Estimates, from a fitted model

For each compound: ML-estimated band gap E_g [electronvolts]; ML-estimated volume per atom [Å³ per atom]
K2RbNdCl6: 6.11 33
Dy3CuSiSe7: 2.02 23
Cr0.9Fe0.1Cl3: 1.98 22
KBe2AuO3F2: 3.01 13.5
Al0.7In0.3N: 3.69 11.7
LiGa0.97Al0.03S2: 4.03 19.9
Cl6Cs2KSc: 5.57 32
Tl1.99Cu0.01TeS3: 1.59 28
Rb0.03Na1.97Ta4O11: 4.03 12.0
AsBaLi: 1.31 27
TaAg3Se4: 2.26 28
BaLi2Sn0.98Ge0.02Se4: 2.20 27
Dy2CrAsO7: 3.22 12.0
NbAg3Se4: 2.05 28
Cs2SnBr5.5I0.5: 2.40 37
CdH4N2: 3.54 10.3
Li2H2TeO5: 4.39 9.9
YAl3O6: 7.12 10.4
LiGaSSe: 3.60 21
YAl3Cd4O10: 3.72 12.4
Mg0.13Ga1.87O3: 5.09 10.5
Si0.94Ge0.06O2: 8.08 12.8
InSb2Se4Cl: 1.37 27
Cu1.72Zn1.16Si0.0396Sn0.9504Se4 (space group I-4, no. 82): 1.05 23
Na4Sr2Sn3Se10: 2.10 28
Ba2Ca2Sb2S (space group I4/mmm): 1.07 34
sodium plumbate: 2.60 12.9
lithium dichromate (space group C2/c, no. 15): 2.28 12.6
Ag2SiTe3: 0.88 29
Rb0.8Cs0.2Cl: 8.07 36
Rb2KGeCl6: 2.64 30
Dy2Sc2Cr2Te3O18: 2.76 12.0